Task: estimate the ML-r²SCAN+U result for monoclinic ordered Mg1.5Cd1.5Mn2O8 (P2/c) (remark: without LO-TO splitting).
Answer: ω_max(Γ) 825 1/cm

Q: What does ML-r²SCAN+U give for triclinic YCoH6 (P-1) (remark: without LO-TO splitting)?
A: The ω_max(Γ) is 2030 1/cm.